non-crystalline Ge0.19As0.29Te0.52 | ML-r²SCAN+D3 (remark: a learned potential made the glass) | formation energy E_f: 0.09 eV/atom
amorphous As87Sr13 oxide | ML-r²SCAN (remark: a learned potential made the glass) | formation energy E_f: -1.93 eV/atom
non-crystalline silicon magnesium titanium oxynitride (Mg/(Si+Mg+Ti) = 0.33, Ti/(Si+Mg+Ti) = 0.1, N/(N+O) = 0.28) | ML-r²SCAN (remark: a learned potential made the glass) | formation energy E_f: -2.38 eV/atom
amorphous Si67Ta28La5 oxide | ML-r²SCAN (remark: a learned potential made the glass) | formation energy E_f: -2.97 eV/atom
amorphous Sr51Si27Y22 oxide | ML-r²SCAN (remark: a learned potential made the glass) | formation energy E_f: -3.29 eV/atom
non-crystalline Ge0.07Si0.2S0.73 | ML-r²SCAN+D3 (remark: a learned potential made the glass) | formation energy E_f: -0.43 eV/atom
non-crystalline Al0.49Y0.37Si0.14O1.57 | ML-r²SCAN (remark: a learned potential made the glass) | formation energy E_f: -3.36 eV/atom
amorphous Sb72Mg28 oxynitride with 7% N | ML-r²SCAN (remark: a learned potential made the glass) | formation energy E_f: -1.92 eV/atom
amorphous Ga74Ta26 oxide | ML-r²SCAN (remark: a learned potential made the glass) | formation energy E_f: -2.48 eV/atom
amorphous Ga25Se34Te41 | ML-r²SCAN+D3 (remark: a learned potential made the glass) | formation energy E_f: -0.24 eV/atom
non-crystalline Al0.15Ge0.34Te0.29Se0.22 | ML-r²SCAN+D3 (remark: a learned potential made the glass) | formation energy E_f: -0.21 eV/atom
non-crystalline Ge0.02As0.4Te0.55S0.03 | ML-r²SCAN+D3 (remark: a learned potential made the glass) | formation energy E_f: 0.11 eV/atom
non-crystalline Si0.57Ta0.21Sc0.22O1.995 | ML-r²SCAN (remark: a learned potential made the glass) | formation energy E_f: -3.06 eV/atom
non-crystalline Ga0.27As0.19Te0.42Se0.12 | ML-r²SCAN+D3 (remark: a learned potential made the glass) | formation energy E_f: -0.19 eV/atom
amorphous Ge38Se47Te15 | ML-r²SCAN+D3 (remark: a learned potential made the glass) | formation energy E_f: -0.11 eV/atom
amorphous S71Sr29 oxide | ML-r²SCAN (remark: a learned potential made the glass) | formation energy E_f: -2.39 eV/atom
non-crystalline Mg0.44Al0.41Si0.15O1.355 | ML-r²SCAN (remark: a learned potential made the glass) | formation energy E_f: -2.99 eV/atom
non-crystalline Al0.16Ge0.17As0.07S0.6 | ML-r²SCAN+D3 (remark: a learned potential made the glass) | formation energy E_f: -0.58 eV/atom
amorphous Sc36Si31Al25Ti8 oxide | ML-r²SCAN (remark: a learned potential made the glass) | formation energy E_f: -3.24 eV/atom
non-crystalline La0.51Si0.35Al0.14O1.675 | ML-r²SCAN (remark: a learned potential made the glass) | formation energy E_f: -3.41 eV/atom
amorphous Si58Y23Al19 oxide | ML-r²SCAN (remark: a learned potential made the glass) | formation energy E_f: -3.15 eV/atom
non-crystalline Ta0.49Si0.41Mg0.1O2.145 | ML-r²SCAN (remark: a learned potential made the glass) | formation energy E_f: -2.94 eV/atom
non-crystalline Ge0.44Si0.14Te0.24Se0.18 | ML-r²SCAN+D3 (remark: a learned potential made the glass) | formation energy E_f: 0.01 eV/atom
non-crystalline Ge0.17Sb0.14Se0.48S0.21 | ML-r²SCAN+D3 (remark: a learned potential made the glass) | formation energy E_f: -0.18 eV/atom